Within ML-r²SCAN, PdBi2CdO6 in R3, rhombohedral is found to have a lattice contribution to the permittivity ε_latt of 27.
Within ML-r²SCAN, Y2CeS5 in Pnma is found to have a lattice contribution to the permittivity ε_latt of 12.
Within ML-r²SCAN, LaSc3Bi4O12 in C2/c, monoclinic is found to have a lattice contribution to the permittivity ε_latt of 42.
Sr4Hf4O11 in P1 was studied in ML-r²SCAN, where its lattice contribution to the permittivity ε_latt equals 30.
KB3O5 in Pna21 was studied in ML-r²SCAN, where its lattice contribution to the permittivity ε_latt equals 3.2.
Within ML-r2SCAN and r2SCAN+rVV10, La2SrSe4 in I-42d, tetragonal is found to have a lattice contribution to the permittivity ε_latt of 11.
GaCu2BiSe4 in P-1, triclinic was studied in ML-r2SCAN and r2SCAN+rVV10, where its lattice contribution to the permittivity ε_latt equals 7.
Within ML-r²SCAN, Zr3Hf9Ac6N22 in R-3, rhombohedral is found to have a lattice contribution to the permittivity ε_latt of 84.
Within ML-r2SCAN and r2SCAN+rVV10, HfLi2Cs2Te2Se2 in Cm, monoclinic is found to have a lattice contribution to the permittivity ε_latt of 3.1.
Within ML-r2SCAN+U and HSE06, MnGa2TeO8 in Cmmm is found to have a lattice contribution to the permittivity ε_latt of 11.
BaGa2Mo2O8 in C2/c was studied in ML-r²SCAN, where its lattice contribution to the permittivity ε_latt equals 8.
MnHgSrTe3 in P-3m1, trigonal was studied in ML-r2SCAN+rVV10 and PBEsol+U, where its lattice contribution to the permittivity ε_latt equals 9.